Predictions of a model fitted to DFT for known or invented materials:

crystal	theory	remark	E-modulus [GPa]
Fe–Zr–Cu metallic glass (43 at.% Fe, 39 at.% Zr and 18 at.% Cu)	ML-r2SCAN	a learned potential made the glass; the modulus is about 15% above a fully relaxed glass's	90
amorphous H59P41 oxide	ML-r²SCAN+rVV10	a learned potential made the glass	46